Estimated by a model fitted to DFT

compound & symmetry & case & functional & result \\
\hline
quartz (SiO2) & P3221 & first-neighbour pair formed by N at an interstitial site and Sn substituting for Si & surrogate HSE06 & complex binding energy, Sn_Si(0) + N_i(+1) → Sn_Si–N_i(+1) 0.34 eV \\
In0.5Ga0.5As, with In and Ga in alternate (001) planes (the real alloy is mostly random) & - & complex of Nb on the Ga site and Ta substituting for In & ML-estimated HSE06 & binding energy, neutral complex from neutral partners 0.24 eV \\
monoclinic ZrO2 & P21/c & vacancy on the Zr site next to an extra, interstitial Co atom & ML-HSE06 & pair binding energy for a Fermi level at the host's own trapped hole's level 1.22 eV \\
BN & F-43m & vacancy of N next to interstitial Co & ML-predicted HSE06 & binding energy (positive if they attract) (v_N(-1) + Co_i(0) → v_N–Co_i(-1)) 4.34 eV \\